| formula | space group | theory | predicted electronic band gap [eV] |
|---|---|---|---|
| K2LiScAs2 | Cmce | ML-HSE | 2.11 |
| Ta$_{6}$ScNaBr$_{18}$ | #163 | ML-HSE | 1.54 |
| C$_{7}$H$_{11}$N$_{3}$O$_{4}$ | #4 | ML-HSE | 5.38 |
| GaLaTe$_{3}$ | #5 | ML-HSE | 1.15 |
| Mn$_{2}$BaSb$_{2}$ | #164 | ML-HSE | 0.85 |
| Ba3ScTe2O9 | P-3m1 | ML-HSE | 0.00 |
| BaLiBr$_{3}$ | #11 | ML-HSE | 5.41 |
| K3BaTa4O12 | Im-3m | ML-HSE | 0.00 |
| Rb$_{2}$NaFeC$_{6}$P$_{6}$ | #14 | ML-HSE | 1.57 |
| VMnTlI$_{6}$ | #5 | ML-HSE | 1.04 |
| NaLiF2 | Pnma | ML-HSE | 9.37 |
| Sb$_{2}$SeTe$_{2}$ | #166 | ML-GW (G₀W₀@r2SCAN) | 0.46 |
| Tl$_{3}$B$_{2}$N$_{5}$ | #95 | ML-HSE | 0.85 |
| Al$_{2}$Hf$_{2}$Sr$_{5}$O$_{12}$ | #146 | ML-HSE | 5.68 |
| Tl2GeCr3O12 | R-3m | ML-HSE | 3.13 |
| ScRbCs$_{2}$F$_{6}$ | #225 | ML-HSE | 8.96 |